Estimated by a model fitted to DFT

Compound  Theory  Remark  Work of interfacial separation [J/m2]
α-W(110)/Ru$_{7}$B$_{3}$(10-10) interface  surrogate r2SCAN+rVV10  -  5.62
Fm-3m Co2MnSn(100) on Fm-3m BaO(100)  surrogate r2SCAN+rVV10  this method failed a lab check: work of separation  1.37
R-3m Sr2NI(0001) on C2/c CaAl4O7(110)  surrogate r2SCAN+rVV10  -  0.39
Zr$_{2}$Ni(110)/ZrB$_{12}$(111) interface  surrogate r2SCAN+rVV10  -  6.9